Task: estimate the ML-r2SCAN meta-GGA result for BaCaZr2N4 (P4mm).
Answer: maximum longitudinal piezoelectric strain constant 6.6 pC/N

Task: estimate the ML-r2SCAN meta-GGA result for the indium yttrium nitride InYN<sub>2</sub> (Pmc2<sub>1</sub>, No. 26) (at 300 kelvin).
Answer: percentage contribution of four-phonon processes to the scattering of heat-carrying phonons 4.17

Task: estimate the ML-r2SCAN meta-GGA result for Y3IrGa3Sn2 (P-62m).
Answer: bare conduction-electron plasma energy E<sub>p</sub> 3.05 eV

Q: What does ML-r2SCAN meta-GGA give for Fe3Rh3Mg2 (Pmmm)?
A: The predicted band gap in the presence of spin-orbit coupling is 0.00 eV.

Q: What does ML-r²SCAN+rVV10 give for the cesium sodium gallium antimonide Cs<sub>6</sub>Na<sub>3</sub>GaSb<sub>4</sub> (P6<sub>3</sub>/mmc, No. 194)?
A: The energy separation between the two highest valence bands is 0.002 eV.

Task: estimate the ML-r²SCAN+rVV10 result for MgInAlTeSe3 (P1) (at 300 K).
Answer: ρc_v 1.36 MJ/(m³ K)

Task: estimate the ML-r2SCAN meta-GGA result for Fr2Rb10Zn5CdO12 (Cm).
Answer: m*<sub>DOS</sub>,h 10.7 m₀

Task: estimate the ML-r2SCAN meta-GGA result for the Yb-Ni-Ga compound Yb<sub>4</sub>Ni<sub>10</sub>Ga<sub>21</sub> (C2/m, No. 12).
Answer: product of resistivity and electron mean free path along the most favourable axis 8.7 ×10⁻¹⁶ Ω m²